However they are worded, all statements below give machine-learned estimates of the named method's results, not calculations or measurements. Some random noise has been added.

The ML-estimated r2SCAN+rVV10 prediction for the relaxed work of adhesion of a layer of W(110) on a substrate of HfO2(110) (polar orthorhombic hafnia structure) with O at 6.8 atoms per nm² sandwiched between them (remark: this method failed a lab check: a work of adhesion's change between two substrates) is 1.64 J/m^2.
For a layer of V(110) on a substrate of LaInO3(100) (orthorhombic perovskite structure) with P at a coverage of 0.62 ML sandwiched between them (remark: this method failed a lab check: a work of adhesion's change between two substrates), the work of separation (relaxed, with the impurity staying on whichever surface gives the lower energy) expected from ML-estimated r2SCAN+rVV10 is about 1.1 J/m^2.
ML-estimated r2SCAN+rVV10 | S-terminated Ti2SC(0001) (211 MAX structure) covered first with 11.3 atoms/nm² of Cl and then with Pt3Sn(111) (remark: this method has passed no lab check, and failed one on pairs that react) | work of separation (relaxed, with the impurity staying on whichever surface gives the lower energy) | about 0.18 J/m^2
Method: ML-estimated r2SCAN; property: work of separation after relaxation; structure: an interface holding O at a dose of 4.0e14 cm^-2 between CuPd(110) and VN(001) (rock salt structure) (remark: not checked against measurements); value: 0.51 J/m^2.
Within the ML-estimated r2SCAN+rVV10 approximation, the relaxed interfacial work of separation for Ag(111) deposited over H at a dose of 1.4e15 cm^-2 on B-terminated TiB2(0001) (aluminium diboride structure) (remark: this method has passed no lab check, and failed one on pairs that react) takes the value about 0.6 J/m^2.
We report the ML-estimated r2SCAN relaxed work of separation (cost per unit area of detaching the film, with the impurity on the more favourable face) for the interface between Ta(110) and YAlO3(100) (orthorhombic perovskite structure) containing an amount of B equivalent to 1/3 ML (remark: not checked against measurements) as 1.7 J/m^2.
Checked the ML-estimated r2SCAN relaxed adhesion energy (work per area to split the interface, minimized over which surface keeps the impurity) for a film of Au(001) on PtCoO2(01-12) (delafossite structure) with Ti at a dose of 4.6e14 cm^-2 at the interface (remark: not checked against measurements) and got 2.5 J/m^2.
Estimated impurity-modified work of separation for the Pt(001)/LiTaO3(10-10) (lithium niobate structure) stack with 9.9 atoms of H per square nanometre between the layers (remark: this method failed a lab check: a work of adhesion's change between two substrates) (ML-estimated r2SCAN+rVV10): about 0.6 J/m^2.
Result for a layer of Pt(001) on a substrate of Li-terminated LiAlO2(101) (γ-LiAlO2 structure) with S at a dose of 2.4e14 cm^-2 sandwiched between them (remark: not checked against measurements), ML-estimated r2SCAN level, work of separation (relaxed, with the impurity staying on whichever surface gives the lower energy): 0.4 J/m^2.
Estimated relaxed separation work (lower of the values for leaving the impurity on the film or on the substrate) for the Au(001)/HfO2(111) (baddeleyite structure) interface with 4.1 S atoms per square nanometre (remark: not checked against measurements) (ML-estimated r2SCAN): about 0.2 J/m^2.
The ML-estimated r2SCAN+rVV10 relaxed interfacial work of separation for LaOBr(001) (matlockite structure) coated with Cr(110), with O at 0.69 monolayer coverage at the boundary (remark: this method failed a lab check: a work of adhesion's change between two substrates) is about 0.23 J/m^2.
The table lists the ML-estimated r2SCAN+rVV10 relaxed separation work (lower of the values for leaving the impurity on the film or on the substrate) for Rh(001) in contact with BaWO4(001) (scheelite structure) across an interface containing 7.9 atoms of F per square nanometre (remark: this method failed a lab check: a work of adhesion's change between two substrates) as about 1.0 J/m^2.
Our ML-estimated r2SCAN estimate of the work of separation after relaxation for the Os(0001)-on-CaF2(111) (fluorite structure) interface carrying Cr impurities at 6.7e14 cm⁻² (remark: not checked against measurements) is 1.1 J/m^2.
Method: ML-estimated r2SCAN; property: film-substrate work of separation (including relaxation, with the impurity remaining on the surface where it is more stable); structure: Sc(0001)/VB(111) (CrB structure) with F at an areal density of 5.7 nm^-2 between film and substrate (remark: not checked against measurements); value: 2.6 J/m^2.
Using ML-estimated r2SCAN, we find that the interfacial work of separation for a film of Sn(100) on Co-terminated CoSi(111) (FeSi structure) with 1.29 ML of Cl at the interface (remark: not checked against measurements) is 0.60 J/m^2.
